Compound & Functional & CPD [eV] \\
\hline
cubic Pd3Sn (111) on top of cubic PaN (100) & ML-r²SCAN+rVV10 & 2.2 \\